Machine-learning estimates for possibly hypothetical materials (not simulated directly).

ML-r²SCAN run on triclinic C14H15NO in #2 finished: effective hole mass = 9.2 m_0
ML-r²SCAN run on NaH5P2O6 in Cc finished: effective hole mass = 9.2 m_0
ML-r²SCAN run on tetragonal As16 Be2 Hg3 Sr1 Te1 in #82 finished: effective hole mass = 0.61 m_0
ML-r²SCAN run on monoclinic Cs2 O4 Ti1 Zn1 in #4 finished: effective hole mass = 8.6 m_0
ML-r²SCAN+rVV10 run on rhombohedral Cl6 Pd1 Sr1 in #166 finished: effective hole mass = 1.79 m_0
ML-r²SCAN+rVV10 run on monoclinic B4 Br4 H14 O2 Pd1 in #14 finished: effective hole mass = 6.2 m_0
ML-r²SCAN run on monoclinic Ca1 O8 Ta2 Zn2 in #15 finished: effective hole mass = 3.6 m_0
ML-r²SCAN run on monoclinic C6H10CoN2O8 in #15 finished: effective hole mass = 19.4 m_0
ML-r²SCAN run on triclinic Ag2 Ni1 S4 Sn1 in #1 finished: effective hole mass = 1.30 m_0
ML-r²SCAN run on orthorhombic F11 Sr3 Ta1 in #64 finished: effective hole mass = 10.7 m_0
ML-r²SCAN+U run on Sr6CsRu2O12 in C2/m finished: effective hole mass = 10.0 m_0
ML-r²SCAN run on BaInAlF6 in P3m1 finished: effective hole mass = 3.12 m_0
ML-r²SCAN+rVV10 run on triclinic Ca11 H12 N4 O8 Zn2 in #2 finished: effective hole mass = 7.5 m_0
ML-HSE06 with spin-orbit coupling where it matters, averaged at 300 K, over all directions run on orthorhombic Be4 Po1 S4 Te2 in #42, carriers: holes finished: direction-averaged hole mass from HSE06 = 0.41 m_0
ML-r²SCAN run on rhombohedral O12 Rb2 Si1 U3 in #166 finished: effective hole mass = 2.80 m_0
ML-r²SCAN+U run on triclinic C1 Fe1 O4 Tl1 in #2 finished: effective hole mass = 3.3 m_0
ML-r²SCAN run on BaCa2(O2)3 in P-1 finished: effective hole mass = 3.06 m_0
ML-r²SCAN+rVV10 run on triclinic C14H18N4S2 in #2 finished: effective hole mass = 6.4 m_0
ML-r²SCAN run on orthorhombic ordered Mg0.5Zn0.5Te in #26 finished: effective hole mass = 0.80 m_0
ML-r²SCAN+rVV10 run on trigonal Ge3 La6 S14 in #143 finished: effective hole mass = 3.06 m_0
ML-r²SCAN run on cubic As1 O6 Sr2 Y1 in #225 finished: effective hole mass = 2.11 m_0
ML-r²SCAN+rVV10 run on triclinic C15H13ClN2Si in #2 finished: effective hole mass = 7.9 m_0
ML-r²SCAN+rVV10 run on monoclinic Br4 Cl2 Nb1 Tl2 in #12 finished: effective hole mass = 5.4 m_0
ML-r²SCAN+rVV10 run on trigonal Ba1 Br6 Li1 Y1 in #163 finished: effective hole mass = 3.8 m_0
ML-r²SCAN+rVV10 run on RbIn2NpBr6 in P-6c2 finished: effective hole mass = 14.0 m_0
ML-HSE06 with spin-orbit coupling where it matters, averaged at 300 K, over all directions run on monoclinic Ag1 In1 Mg2 S4 in #8 finished: direction-averaged hole mass from HSE06 = 0.97 m_0
ML-r²SCAN run on monoclinic Cl1 Hf1 La1 O3 in #12 finished: effective hole mass = 3.9 m_0
ML-r²SCAN run on rhombohedral Bi1 Ca7 Cu1 O6 S6 Sb1 in #146 finished: effective hole mass = 3.8 m_0
ML-r²SCAN+rVV10 run on orthorhombic F10 O1 P1 Re1 in #65 finished: effective hole mass = 26.7 m_0
ML-r²SCAN+U run on tetragonal As2 Mn1 Nb2 O9 in #85 finished: effective hole mass = 11.6 m_0
ML-r²SCAN run on trigonal Ag1 Cs2 H6 Ir1 in #164 finished: effective hole mass = 7.7 m_0
ML-r²SCAN run on monoclinic ordered AuIn0.5Ga0.5O3 in #15 finished: effective hole mass = 2.31 m_0